Surrogate-model predictions

SrO(100)/Pr₂O₂S(0001) stack | ML-predicted r2SCAN+rVV10 | work of separation 0.7 J/m²